Estimated by a model fitted to DFT

* zinc-blende GaAs (F-43m), Zr substituting for Ga as a nearest neighbour of As occupying one Ga site: ML-estimated HSE06 binding energy (positive if they attract) (Fermi level at mid-gap) 0.06 eV
* cubic Y2O3 (Ia-3), complex of F at an O site and substitutional Te on the O sublattice: surrogate HSE06 energy lowering upon pairing, F_O(+1) + Te_O(+4) → F_O–Te_O(+5) -0.64 eV
* rutile SnO2, nearest-neighbor pair of an extra, interstitial fluorine atom and calcium at a tin site: surrogate HSE06 fixed-charge binding energy (q = -2) 0.74 eV
* diamond cubic Si (Fd-3m), interstitial Cu next to Au at a site normally held by Si: ML-estimated HSE06 binding energy of the pair in charge state 0 0.87 eV
* zinc-blende InP, 1NN complex of La substituting for In with N substituting for P: ML-predicted HSE06 binding energy (positive if they attract) (La_In(0) + N_P(0) → La_In–N_P(0)) 0.47 eV
* wurtzite AlN (P63mc), Lu on Al's site next to Y on Al's site: surrogate HSE06 binding energy (attraction positive) for Lu_Al(0) + Y_Al(+1) → Lu_Al–Y_Al(+1) -0.01 eV
* α-quartz SiO2, complex of Cd substituting for Si and the Si vacancy: ML-predicted HSE06 binding energy (positive if they attract) (Cd_Si(+1) + v_Si(0) → Cd_Si–v_Si(+1)) 3.51 eV
* bulk 2H-WS2, Ca at a W site next to Nb in place of one W atom: ML-HSE06 charge-neutral pair binding energy 0.45 eV
* zinc-blende GaP (F-43m), lanthanum replacing a gallium atom next to substitutional strontium on the gallium sublattice: surrogate HSE06 binding energy of the pair in charge state -1 0.02 eV
* polar orthorhombic HfO2, complex of B at a Hf site and a Sc_Hf substitution: ML-estimated HSE06 binding energy when E_F lies at the conduction band's bottom -0.23 eV
* monoclinic ZrO2, As substituting for O immediately neighbouring substitutional P on the Zr site: ML-estimated HSE06 binding energy (positive if they attract) (As_O(-1) + P_Zr(-1) → As_O–P_Zr(-2)) 1.2 eV
* bulk 2H-MoS2, gallium substituting for molybdenum next to nitrogen at a sulfur site: surrogate HSE06 energy lowering upon pairing, Ga_Mo(-1) + N_S(0) → Ga_Mo–N_S(-1) 0.21 eV
* anatase TiO2, nearest-neighbour configuration of W on the Ti sublattice and interstitial Li: estimated HSE06 charge-neutral pair binding energy 0.02 eV
* rhombohedral LaAlO3, Nb on Al's site next to Si on O's site: ML-estimated HSE06 complex binding energy for total charge -2 0.83 eV
* zinc-blende SiGe, nearest-neighbour pair of the Co-on-Ge substitution and K on the Ge sublattice, an ordered alloy: surrogate HSE06 association energy for Co_Ge(0) + K_Ge(-1) → Co_Ge–K_Ge(-1) 0.77 eV
* wurtzite GaN, F_N-Be_i pair: surrogate HSE06 neutral-state association energy 1.22 eV
* zinc-blende BAs, 1NN complex of one O atom in an interstitial position with one In atom in place of a host B atom: ML-estimated HSE06 binding energy in the neutral charge state -0.01 eV
* ceria (CeO2), first-neighbour pair formed by the Cr interstitial and Be on the Ce sublattice: estimated HSE06 charge-conserving binding energy for Be_Ce(-2) + Cr_i(+1) → Be_Ce–Cr_i(-1) 1.94 eV
* HfZrO4 (Pc), oxygen replacing a hafnium atom beside oxygen replacing a hafnium atom, an ordered alloy: estimated HSE06 energy gain upon O_Hf(0) + O_Hf(+1) → O_Hf–O_Hf(+1) 1.26 eV
* theta-Al2O3, nearest-neighbour configuration of the Mg_Al substitutional defect and Lu substituting for Al: ML-estimated HSE06 pair binding energy (Lu_Al(0) + Mg_Al(0) → Lu_Al–Mg_Al(0)) 0.36 eV
* tetragonal SrTiO3 (I4/mcm), interstitial Cl next to interstitial Co: ML-predicted HSE06 energy gain upon Cl_i(-1) + Co_i(+1) → Cl_i–Co_i(0) 0.22 eV
* wurtzite BeO (P63mc), Sr_Be-Ta_Be complex: ML-predicted HSE06 E_B (neutral) 0.64 eV
* rock-salt MgO, Na_Mg-Y_Mg pair: estimated HSE06 energy released by the reaction Na_Mg(-1) + Y_Mg(+1) → Na_Mg–Y_Mg(0) 0.43 eV
* bixbyite In2O3, nearest-neighbour configuration of the Cl interstitial and Fe occupying one In site: ML-predicted HSE06 equilibrium binding energy at the host's own trapped hole's level -0.1 eV
* β-Si3N4 (P63/m), nearest-neighbour pair of Zr at a site normally held by Si and C on the Si sublattice: surrogate HSE06 binding energy for all-neutral constituents 0.73 eV
* InGaZnO4 (P2/m), Si_In-Y_Ga pair, an ordered alloy: ML-predicted HSE06 neutral-state association energy 0.31 eV
* zinc-blende ZnSe, 1NN complex of one Cu atom in an interstitial position with an extra K atom between lattice sites: estimated HSE06 binding energy (positive if they attract) (Cu_i(+1) + K_i(+1) → Cu_i–K_i(+2)) -0.19 eV
* C (Fd-3m), nearest-neighbor pair of a Cu interstitial and B substituting for C: surrogate HSE06 binding energy (positive if they attract) (B_C(-1) + Cu_i(+1) → B_C–Cu_i(0)) 1.64 eV
* rutile GeO2, Ti at a Ge site next to a Cl_i interstitial: ML-predicted HSE06 charge-conserving binding energy for Ti_Ge(0) + Cl_i(-1) → Ti_Ge–Cl_i(-1) 0.56 eV
* In0.5Ga0.5As, with In and Ga in alternate (001) planes (the real alloy is mostly random), nearest-neighbor pair of a missing gallium atom and the arsenic vacancy: ML-estimated HSE06 complex binding energy with E_F at the conduction band's bottom 1.64 eV
* 4H-SiC, H interstitial next to a Na interstitial: ML-predicted HSE06 fixed-charge binding energy (q = 0) 0.9 eV
* A-type La2O3, N at a site normally held by O and one Cl atom in place of a host O atom on neighbouring sites: ML-predicted HSE06 defect-pair binding energy for Cl_O(+1) + N_O(+5) → Cl_O–N_O(+6) 0.03 eV